| Formula | Symmetry | Case | Theory | Result |
|---|---|---|---|---|
| RuHfCa2O6 | P21/c | (211) surface plane | ML-RPBE | ΔE_ads(COOH) at the RPBE level -1.15 eV |
| Pt5Ge2 | C2/c | (100) surface plane | ML-RPBE | energy of oxygen adsorption with the revised Perdew–Burke–Ernzerhof (RPBE) functional 1.36 eV |
| Ag2CdSiS4 | I-4 | (100) surface | ML-RPBE | energy of nitrogen adsorption with the revised Perdew–Burke–Ernzerhof (RPBE) functional 1.81 eV |
| Pd2CoTa | Amm2 | (140) surface plane | an ML model of the study of adsorption in HSE06+D4 (starting from r2SCAN's structures) | ΔE_S* (HSE06+D4) -2.66 eV |